Calculated results with some random noise added

Task: estimate the approximate HSE06 hybrid DFT result for a N_O-F_O pair in ferroelectric orthorhombic HfO₂.
Answer: ε(0/-2) − Ev 5.48 eV